Estimates, from a fitted model

For each compound: ML-estimated characteristic Debye temperature [K]; ML-estimated thermal conductivity [W/(m K)]
Mn₃Fe₂Si₃S₁₂ = 340, 1.70
MoTe₁.₉Se₀.₁ = 210, 12.3
CaGa₆ = 280, 20.6
trigonal ZnSeTe (P3̄m1, No. 164) = 220, 1.26
Zr₂Ni₀.₄₆Fe₀.₅₄ = 240, 6.4
ScPt₄Au = 260, 23.5
Sr₂Sb₅ = 190, 0.96
PbTeSe₃ = 160, 0.53
PrBiSSeO = 220, 1.21
HfTaSi₂W₂ = 380, 14.2
Fd-3m LiAl0.24Zn0.76 = 350, 61
PRuIn = 330, 11.4
Sc₃Cd = 300, 13.5
cubic Li₂Fe₃B (P4₃32, No. 212) = 430, 9.0
EuGaAlS₄ = 280, 1.65
Ti2In8Rh = 220, 16.9
ScSb3 = 220, 17.0
Pt₀.₉₅Pd₀.₀₅ = 240, 64
cubic Pb₀.₁₄Sn₀.₈₆Se₀.₁Te₀.₉ (Fm3̄m, No. 225) = 190, 1.34
In₀.₉₅Cd₀.₀₅ = 120, 51
LuSiAg₂ = 250, 23.4
Ba₅Ga₄Bi₅ = 150, 1.02
BRu₃ = 440, 17.7
LaSbB₄ = 530, 18.5